Typical ML-estimated volume per atom of NbH5C3YO5: 11.0 Å³

Typical ML-estimated average atomic volume of InHgAs14: 24.3 Å³

LaCO2 datasheet
ML-estimated atomic volume (typ.): 15.11 Å³

The room-temperature ML-estimated atomic volume Ω for CaLiSb is approximately 23.7 Å³.